Surrogate-model predictions for real and hypothetical materials (not simulated directly).

With ML-DFT-HSE06, we obtain for an interstitial H atom in tetragonal Cu2WS4 (space group I-42m, No. 121) (remark: further charges may be stable) a (0/-) charge transition level above the VBM of 2.10 eV.
With ML-DFT-HSE06, we obtain for orthorhombic BaLa2O6 (space group Fddd, No. 70) a high-frequency dielectric constant of 3.53.
With ML-r2SCAN+rVV10, we obtain for monoclinic ScInSi2P2S2 (space group P21, No. 4) (at 300 K) an isotopically pure lattice thermal conductivity of 4.3 W/(m K).
With ML-r2SCAN with HSE06 band edges, we obtain for a Ge atom occupying a Si lattice site in tetragonal ordered CaSn0.5Si0.5As2 (space group I-4, No. 82) (in the growth that favours it most) (remark: further charges may be stable) a formation energy with the Fermi level at midgap of 0.13 eV.
With ML-r2SCAN+rVV10, we obtain for Rb2BaSmMgS6 (space group P-1) an average electron effective mass of 1.22 m_e.
With ML-evGW0, we obtain for tetragonal Ge3PbO8 (space group P-4, No. 81) a predicted energy gap of 4.66 eV.
With ML-DFT-r2SCAN, we obtain for the (101) surface of Al2Ti7Se15 (space group I4/m) a surface energy of 0.34 J m⁻².
Calculations on tetragonal Ta2TiFe (space group P4/mmm, No. 123) with ML-DFT-r2SCAN yield a predicted energy gap of 0.00 eV.